Machine-learning estimates for known or invented materials:

NiIrPt2 [Cmmm] by ML-r²SCAN => imaginary part of the interband dielectric function at 0.5 eV 125
PtCu2S3 [C2/m] by ML-r²SCAN => imaginary part of the interband dielectric function at 0.5 eV 26.7
Rh2CoAl [P4/mmm] by ML-r²SCAN => imaginary part of the interband dielectric function at 0.5 eV 27.5
Pt<sub>15</sub>Mo<sub>3</sub>Ni<sub>6</sub>Mn<sub>4</sub>Ti<sub>2</sub> [Pmc2<sub>1</sub>, No. 26] by ML-r²SCAN => imaginary part of the interband dielectric function at 0.5 eV 75
Ca5Pd6In [Immm] by ML-r²SCAN => imaginary part of the interband dielectric function at 0.5 eV 83
TiPt<sub>2</sub>Si [Cmcm, No. 63] by ML-r²SCAN => imaginary part of the interband dielectric function at 0.5 eV 24.0
La12V10Ni5Rh9 [P42nm] by ML-r²SCAN => imaginary part of the interband dielectric function at 0.5 eV 83
Mn<sub>2</sub>Ti<sub>6</sub>N [C2/m, No. 12] by ML-r²SCAN => imaginary part of the interband dielectric function at 0.5 eV 57